This document contains no calculations or measurements, only machine-learned estimates of what each named method would give. Some random noise has been added.

Estimated hybrid DFT (HSE06) binding energy (positive if they attract) (between neutral defects) for the Mn_i–B_Zr center in baddeleyite (zirconia): about 5.15 eV.
With estimated r2SCAN+rVV10, the relaxed separation work (lower of the values for leaving the impurity on the film or on the substrate) for TeO₂(101) (paratellurite type) covered first with an amount of S equivalent to 0.38 ML and then with Cu(111) (remark: this method failed a lab check: a work of adhesion's change between two substrates) is about 0.4 J/m^2.
If you need the complex binding energy (isolated defects minus complex) for neutral pair from neutral constituents for a Bi–In defect pair (Bi(Ge)–In(Ge)) in Ge, estimated hybrid DFT (HSE06) gives 1.0 eV.
For interstitial vanadium at the buried interface of Hf₅Ge₃-covered Si(111) (remark: an idealized interface), the segregation energy (best interface site versus semiconductor bulk, negative values favour pile-up) at the estimated DFT (r2SCAN) level of theory is -2.4 eV.
Turning to the In-Zr pair (In_Ge–Zr_Ge) in zinc blende Si₀.₅Ge₀.₅ (ordered alloy phase), the estimated hybrid DFT (HSE06) pair binding energy for neutral defects (energy cost of separating the pair) amounts to 0.6 eV.
With estimated DFT (r2SCAN), the relaxed interfacial work of separation for Rh(111) bonded to LiF(001) (rock salt type) with S at an areal density of 10.4 nm^-2 in between (remark: not checked against measurements) is about 0.0 J/m^2.
Estimated binding energy of the complex (neutral defects, energy released on pairing) for interstitial F next to interstitial O in diamond-cubic Ge (Fd-3m) (estimated hybrid DFT (HSE06)): 1.0 eV.
Method: estimated DFT (r2SCAN); property: minimum segregation energy (interface minus semiconductor interior, at the most favourable site); structure: a substitutional Sn atom at the interface of GdSi₂ on Si(100) (remark: an idealized interface); value: about -0.6 eV.
In the case of one Pt atom in an interstitial position located at the SiGe(100)/YZn boundary (remark: an idealized interface), the energy of segregation (dopant at the optimal interface site minus dopant in the semiconductor) from estimated DFT (r2SCAN) is -2.76 eV.
At the estimated hybrid DFT (HSE06) level, the incremental interstitial binding energy for the defect in Si-I made by adding interstitial Ru to a dopant-vacancy complex of composition Sn4V (remark: all defects neutral) is about 2.0 eV.
The value we adopt for the estimated hybrid DFT (HSE06) Eb (neutral pair from neutral constituents, positive if bound) of substitutional Cl adjacent to Li in an interstitial position in diamond-cubic Ge (Fd3̄m) is about 0.9 eV.
Within the estimated hybrid DFT (HSE06) approximation, the E_bind (isolated defects minus complex) for neutral defects for the (Cr_Ca–Li_Ca) defect complex in cubic CaF2 takes the value 7.0 eV.
